We used a machine-learned model to estimate what the named method would give for every value below; these are not calculations or measurements. Some random noise has been added.

Note on the Nb(110)-on-BaO-ended cubic perovskite-structured BaTiO3(001) interface carrying 13.7 oxygen atoms per square nanometre (remark: this method failed a lab check: a work of adhesion's change between two substrates): film-substrate work of separation (including relaxation, with the impurity remaining on the surface where it is more stable) with ML-predicted r2SCAN+rVV10 is 0.8 J/m².
For the interfacial work of separation for a layer of Ta(110) on a substrate of Ti-ended Mn5Si3-structured Ti5Si3(0001) with carbon at a coverage of 1/4 ML sandwiched between them (remark: this method has passed no lab check, and failed one on pairs that react), the ML-predicted r2SCAN+rVV10 value is 3.5 J/m².
Question: For γ-LiAlO2-structured LiAlO2(100) coated with Ru(0001), with a sheet density of 9.4e14 chlorine atoms per cm² at the boundary (remark: this method failed a lab check: a work of adhesion's change between two substrates), what is the relaxed film-substrate work of separation in ML-predicted r2SCAN+rVV10? Answer: 0.54 J/m².
Density functional theory with ML-predicted r2SCAN+rVV10 puts the work of separation after relaxation for the interface between Ru(0001) and TiSi2(010) (C54 type) containing 7.4 atoms/nm² of oxygen (remark: this method has passed no lab check, and failed one on pairs that react) at 2.39 J/m².
